# Neural-network predictions (not calculations)

ML-r2SCAN+rVV10 run on Pm-3m BaSnO3(100) on Fm-3m Cu(111), fit 2 (remark: this method failed a lab check) finished: work of separation = 1.72 J/m²
ML-r2SCAN+rVV10 run on tetragonal Ta3B2(111) on hexagonal BeO(10-10), fit 4 (remark: this method failed a lab check) finished: work of separation = 1.41 J/m²
ML-r2SCAN+rVV10 run on tetragonal MnF2(101) on TlH(100) [Pbcm] (remark: this method failed a lab check) finished: work of separation = 0.43 J/m²
ML-r2SCAN+rVV10 run on cubic In2O3(100) on rhombohedral Sb2Te3(0001) (remark: this method failed a lab check) finished: work of separation = 0.78 J/m²
ML-r2SCAN+rVV10 run on cubic AuZn(110) on hexagonal Ti2InN(0001) (remark: this method failed a lab check) finished: work of separation = 3.97 J/m²
ML-r2SCAN+rVV10 run on cubic Ca(100) on sodalite-type Ca4Al6O13(100) (remark: this method failed a lab check) finished: work of separation = 1.36 J/m²
ML-r2SCAN+rVV10 run on D88 Ti5Si3(10-10) on orthorhombic Y3TaO7(010) (remark: this method failed a lab check) finished: work of separation = 2.05 J/m²
ML-r2SCAN+rVV10 run on Fm-3m LaBi(100) on F-43m AlP(100), fit 2 (remark: this method failed a lab check) finished: work of separation = 1.14 J/m²
ML-r2SCAN+rVV10 run on tetragonal NbAs(101) on rhombohedral Al2O3(0001) (remark: this method failed a lab check) finished: work of separation = 1.13 J/m²
ML-r2SCAN+rVV10 run on hexagonal Zr(0001) on rhombohedral CuInO2(11-20) (remark: this method failed a lab check) finished: work of separation = 4.04 J/m²
ML-r2SCAN+rVV10 run on NiAs-type RhTe(10-10) on tetragonal TiH2(101) (remark: this method failed a lab check) finished: work of separation = 1.19 J/m²
ML-r2SCAN+rVV10 run on tetragonal BaHI(001) on face-centered cubic Ag(100) (remark: this method failed a lab check) finished: work of separation = 0.60 J/m²
ML-r2SCAN+rVV10 run on Pnma GdScO3(100) on P63/mmc Zr3Ga3C5(0001) (remark: this method failed a lab check) finished: work of separation = 1.62 J/m²
ML-r2SCAN+rVV10 run on P-62m Pd2Si(10-10) on P63/mmc InGaO3(10-12) (remark: this method failed a lab check) finished: work of separation = 2.01 J/m²
ML-r2SCAN+rVV10 run on cubic ZnGa2O4(111) on face-centered cubic Ag(111) (remark: this method failed a lab check) finished: work of separation = 1.71 J/m²
ML-r2SCAN+rVV10 run on cubic CsH(100) on rhombohedral CdCl2(0001) (remark: this method failed a lab check) finished: work of separation = 0.14 J/m²
ML-r2SCAN+rVV10 run on Cu3Au-type VIr3(111) on tetragonal TaRu(110) (remark: this method failed a lab check) finished: work of separation = 5.87 J/m²
ML-r2SCAN+rVV10 run on ζ-Fe2N-type W2C(010) on hexagonal Pd2Ge(10-10), fit 3 (remark: this method failed a lab check) finished: work of separation = 3.87 J/m²
ML-r2SCAN+rVV10 run on Fm-3m Pd(111) on Fd-3m C(111), fit 3 (remark: this method failed a lab check) finished: work of separation = 5.12 J/m²
ML-r2SCAN+rVV10 run on rhombohedral Sb2Te3(0001) on rhombohedral Ca2AsI(0001) (remark: this method failed a lab check) finished: work of separation = 0.15 J/m²
ML-r2SCAN+rVV10 run on tetragonal CoPt(100) on hexagonal Ru(10-10), fit 2 (remark: this method failed a lab check) finished: work of separation = 5.00 J/m²
ML-r2SCAN+rVV10 run on Fm-3m LiI(100) on F-43m GaAs(110), fit 2 (remark: this method failed a lab check) finished: work of separation = 0.29 J/m²
ML-r2SCAN+rVV10 run on cubic Ca(111) on tetragonal SrGa4(112) (remark: this method failed a lab check) finished: work of separation = 1.63 J/m²
ML-r2SCAN+rVV10 run on thortveitite-type Lu2Si2O7(110) on tetragonal CuGaSe2(103) (remark: this method failed a lab check) finished: work of separation = 0.72 J/m²
ML-r2SCAN+rVV10 run on cubic PbF2(111) on orthorhombic TiSi(210), fit 2 (remark: this method failed a lab check) finished: work of separation = 1.13 J/m²
ML-r2SCAN+rVV10 run on α-Al(110) on α-W(110) (remark: this method failed a lab check) finished: work of separation = 4.04 J/m²
ML-r2SCAN+rVV10 run on trigonal ZrSe2(0001) on tetragonal AlGaAs2(100) [zincblende (110)] (remark: this method failed a lab check) finished: work of separation = 0.23 J/m²
ML-r2SCAN+rVV10 run on cubic SiC2N4(111) on hexagonal CdS(10-10) (remark: this method failed a lab check) finished: work of separation = 0.81 J/m²
ML-r2SCAN+rVV10 run on layered hexagonal MgMoN2(0001) on orthorhombic P2O5(100) (remark: this method failed a lab check) finished: work of separation = 0.72 J/m²
ML-r2SCAN+rVV10 run on I41/amd Sn(100) on P-3m1 Ba3MgNb2O9(01-11) (remark: this method failed a lab check) finished: work of separation = 0.69 J/m²
ML-r2SCAN+rVV10 run on cubic perovskite KMgH3(110) on orthorhombic GdScO3(100) (remark: this method failed a lab check) finished: work of separation = 2.06 J/m²
ML-r2SCAN+rVV10 run on hexagonal Pm(0001) on cubic TiN(100) (remark: this method failed a lab check) finished: work of separation = 2.13 J/m²